These notes report only estimates from a machine-learned model of what the named methods would give, not calculations or measurements. Some random noise has been added.

What does estimated DFT (r2SCAN) give for the interfacial dopant segregation energy of Bi on the Ge sublattice placed at the Co (hcp)-on-Ge(110) interface (remark: an idealized interface)? -1.33 eV.
Method: estimated hybrid DFT (HSE06); property: pairing energy (positive means attraction) for neutral pair from neutral constituents; structure: the Sc-C pair (Sc$_{W}$–C$_{Se}$) in 2H-WSe$_{2}$; value: about 0.7 eV.
Note on a dopant-vacancy complex of composition BeIn3V in diamond cubic silicon: vacancy-dopant cluster binding energy (amount by which the neutral cluster lies below all its isolated neutral parts) with estimated hybrid DFT (HSE06) is 6.75 eV.
Method: estimated hybrid DFT (HSE06); property: total cluster binding energy; structure: a vacancy with one Sb and one N on neighbouring lattice sites in Ge (germanium) (remark: all defects neutral); value: 3.0 eV.
The binding energy (positive if they attract) (between neutral defects) for interstitial Au next to interstitial Ni in monoclinic HfO2 (P21/c), according to estimated hybrid DFT (HSE06), is 2.4 eV.
Property: segregation energy (final minus initial energy as the dopant leaves the semiconductor interior for the best interface site); system: the TiGa3/Si(001) interface with substitutional Bi on the Si site (remark: an idealized interface); estimated DFT (r2SCAN) value: -1.2 eV.
If estimated r²SCAN+rVV10 is used for Ag(001) on HfSi(111) with an amount of Cl equivalent to 1.17 ML between them (remark: this method has passed no lab check, and failed one on pairs that react), the resulting relaxed interfacial work of separation is 0.5 J/m².
If you need the binding energy (positive if they attract) (between neutral defects) for a substitutional silver impurity at the tin site adjacent to interstitial zinc (Ag_Sn–Zn_i) in tetragonal tin monoxide, estimated hybrid DFT (HSE06) gives 1.9 eV.
For a system consisting of Au on Si's site next to Se on Si's site in diamond cubic Si (Fd-3m), the estimated hybrid DFT (HSE06) pairing energy (neutral defects, positive means attraction) is 2.05 eV.
The predicted relaxed work of adhesion for CuPd(110) on WO3(010) with 7.2 atoms/nm² of Ti between them (remark: not checked against measurements), using estimated DFT (r2SCAN), is 2.38 J/m².
The short answer is that the estimated hybrid DFT (HSE06) complex binding energy (neutral defects, energy cost of separating the pair) for Co on Si's site next to Ta on Ge's site in zinc-blende SiGe (F-43m, an ordered alloy) is 2.6 eV.
System: the Bi_Si substitutional defect at the interface of Si(001) with an overlayer of ZrW2 (remark: an idealized interface); functional: estimated DFT (r2SCAN); interfacial dopant segregation energy: about -1.3 eV.
Within the estimated hybrid DFT (HSE06) approximation, the binding energy (positive if they attract) (between neutral defects) for a nearest-neighbor V(Cd)–Na(Cd) pair in zincblende CdTe (F-43m, no. 216) takes the value about -0.3 eV.
We report the estimated DFT (r2SCAN) separation energy per unit area (after relaxation, impurity kept on the side that minimizes the energy) for the CuAu(101)/SnO2(101) stack with 2.9e14 H atoms per square centimetre between the layers (remark: not checked against measurements) as 0.9 J/m².
Using estimated hybrid DFT (HSE06), we find that the neutral-pair binding energy (positive when the pair is more stable than its separate neutral parts) for the first-neighbour pair formed by the Se monovacancy and one O atom adsorbed on the sheet in 1L-WSe2 is about 4.0 eV.
As for Ga(010)/NaF(001) with 1.3e15 Cr atoms per square centimetre between film and substrate (remark: this method failed a lab check: a work of adhesion's change between two substrates), the relaxed work of separation with estimated r²SCAN+rVV10 comes out at 0.5 J/m².
